The following values are all machine-learning estimates of the named functional's results, rather than calculations or measurements. Some random noise has been added.

Turning to a layer of Pd(001) on a substrate of C-ended tungsten carbide-type WC(0001) with 6.8e14 F atoms per square centimetre sandwiched between them (remark: this method has passed no lab check, and failed one on pairs that react), the estimated r2SCAN+rVV10 relaxed separation work amounts to 1.4 J/m^2.
For an interface holding O at 1/3 monolayer coverage between Au(111) and V-ended cubic perovskite-type SrVO$_3$(001) (remark: this method has passed no lab check, and failed one on pairs that react), we find the estimated r2SCAN+rVV10 relaxed interfacial work of separation to be 0.5 J/m^2.
The interfacial work of separation (both surfaces relaxed, impurity retained by the one that binds it more strongly) obtained with estimated r²SCAN for a layer of Pt(001) on a substrate of HfO$_2$($\bar{1}$11) (baddeleyite type) with an amount of O equivalent to 1 ML sandwiched between them (remark: not checked against measurements) is 0.12 J/m^2.
Next is RuAl(110) on rhombohedral oxyfluoride-type YOF(0001) with Cr at a dose of 1.3e15 cm^-2 between them (remark: this method failed a lab check: a work of adhesion's change between two substrates), where estimated r2SCAN+rVV10 puts the relaxed adhesion energy (work per area to split the interface, minimized over which surface keeps the impurity) at 0.76 J/m^2.
The estimated r²SCAN data give the work of adhesion (energy per area to part the interface into relaxed surfaces, leaving the impurity where the energy is lower) for the Ag(111)/rock salt-type TiN(001) stack with 5.1e14 C atoms per square centimetre between the layers (remark: not checked against measurements) as 1.1 J/m^2.
Property: relaxed work of separation (cost per unit area of detaching the film, with the impurity on the more favourable face); system: Pb(001) on TaN-ended TaN(11$\bar{2}$1) (ε-TaN type) with S at a dose of 3.8e14 cm^-2 trapped beneath the film (remark: this method has passed no lab check, and failed one on pairs that react); estimated r2SCAN+rVV10 value: 0.94 J/m^2.
The work of separation after relaxation that estimated r²SCAN assigns to Zn(0001) on Al-ended 211 MAX-type Ti$_2$AlC(0001) with C at 14.2 atoms per nm² trapped beneath the film (remark: not checked against measurements) is 0.6 J/m^2.
Estimated r²SCAN | Ni(001)/X2 oxyorthosilicate-type Y$_2$SiO$_5$($\bar{1}$11) with 5.3 atoms of B per square nanometre between film and substrate (remark: not checked against measurements) | relaxed interfacial work of separation | about 1.29 J/m^2
If you need the relaxed work of separation for an interface holding a sheet density of 3.8e14 O atoms per cm² between Sn(100) and MnP-type PtSi(111) (remark: not checked against measurements), estimated r²SCAN gives 1.20 J/m^2.
Applied to an overlayer of Cr(110) on rock salt-type MgO(001) with H impurities at 2.5e14 cm⁻² at the buried interface (remark: not checked against measurements), estimated r²SCAN gives the relaxed work of adhesion as 0.81 J/m^2.
We report the estimated r²SCAN work of separation after relaxation for the Na(110)/Ru-ended caesium chloride-type RuSi(111) stack with an amount of B equivalent to 1 ML between the layers (remark: not checked against measurements) as 1.5 J/m^2.
Estimated r2SCAN+rVV10 predicts the relaxed interfacial work of separation for an interface holding an amount of S equivalent to 0.50 ML between TiN(001) and TaN(10$\bar{1}$0) (tungsten carbide type) (remark: this method has passed no lab check, and failed one on pairs that react) to be 0.5 J/m^2.
According to estimated r2SCAN+rVV10, the work of separation (relaxed separated slabs minus the joined interface, per unit area, with the impurity on its preferred side) for Cr(110) on Zr-ended orthorhombic perovskite-type SrZrO$_3$(101) with 10.4 Ti atoms per square nanometre trapped beneath the film (remark: this method failed a lab check: a work of adhesion's change between two substrates) equals about 2.2 J/m^2.
